Estimates, from a fitted model

Columns: ML-estimated highest phonon frequency [cm^-1]; ML-estimated coefficient of linear thermal expansion [10⁻⁶ K⁻¹]
VAg₃Te₄ | 270 16.0
LaRb₃CaO₁₂ | 980 28.1
CdH₂ | 1400 25.0
YCu0.25Ge0.75 | 220 12.6
Mn₁.₆Co₁.₄TeO₆ | 720 9.6
Tb₂Mo₂C₃ | 790 7.3
Sr₂BaTeO₆ | 730 10.7
CrSeBr (Pmmn) | 290 18.8
AsHNi₂Se₅ | 950 16.2
TlAgF₃ (I4/mcm) | 410 24.0
Co₀.₄Ni₀.₆O | 480 11.2
RbSb0.6Te1.4 (P4/nmm) | 170 30.9
K₂NaGa₀.₉₉Mn₀.₀₁F₆ | 550 25.3
Li₂Er₂Br₂O₅ (Pbam) | 700 21.6
ZnInO₂ | 580 7.6
ZnCrO₄ | 950 10.3